Machine-learning estimates, not calculations

- ThGe(100) [Fm-3m]/SrZrO3(100) [Pm-3m]: ML-predicted r²SCAN+rVV10 (remark: this method failed a lab check: work of separation) work of separation 2.08 J/m2
- NaCl(100) [Fm-3m]/GaO2H(100) [Pnma]: ML-predicted r²SCAN+rVV10 work of separation 0.28 J/m2
- Ag(110) [Fm-3m]/SrZrN2(10-14) [R-3m]: ML-predicted r²SCAN+rVV10 (remark: this method failed a lab check: work of separation) work of separation 1.04 J/m2
- Pm-3m FeNi3(111) on R-3m NaHF2(01-12): ML-predicted r²SCAN+rVV10 (remark: this method failed a lab check: work of separation) work of separation 0.41 J/m2
- Y3TaO7(110) [C2221]/ZrS2(0001) [P-3m1]: ML-predicted r²SCAN+rVV10 work of separation 0.7 J/m2
- Pd4Se(110) [P-421c]/SrMg2N2(10-11) [P-3m1]: ML-predicted r²SCAN+rVV10 (remark: this method failed a lab check: work of separation) work of separation 2.26 J/m2
- Ca2GeO4(010) [Pnma]/HfSe3(001) [P21/m]: ML-predicted r²SCAN+rVV10 work of separation 0.34 J/m2
- MnGa(001) [P4/mmm]/TiO2(101) [P42/mnm]: ML-predicted r²SCAN+rVV10 (remark: this method failed a lab check: work of separation) work of separation 2.06 J/m2
- Nb(110) on SiC(11−20) (4H structure): ML-predicted r²SCAN+rVV10 (remark: this method failed its lab check) work of separation 4.05 J/m2
- NbSb2(10-1) [C2/m]/Nb3Ge(100) [Pm-3n]: ML-predicted r²SCAN+rVV10 work of separation 2.57 J/m2
- W5Si3(100) [I4/mcm]/WC(11-20) [P-6m2]: ML-predicted r²SCAN+rVV10 work of separation 3.14 J/m2
- MnPt(110) [P4/mmm]/YZn(100) [Pm-3m]: ML-predicted r²SCAN+rVV10 work of separation 3.39 J/m2
- In6S7(101) [P21/m]/CaMg2As2(0001) [P-3m1]: ML-predicted r²SCAN+rVV10 work of separation 0.68 J/m2
- TbTe(100) [Fm-3m]/Ti3AlN(100) [Pm-3m]: ML-predicted r²SCAN+rVV10 work of separation 1.4 J/m2
- BiInO3(010) [Pna21]/LaOF(001) [P4/nmm]: ML-predicted r²SCAN+rVV10 work of separation 1.28 J/m2
- Ti2O(01-11) [P-3m1]/GeSe(100) [Pnma]: ML-predicted r²SCAN+rVV10 (remark: this method failed a lab check: work of separation) work of separation 1.82 J/m2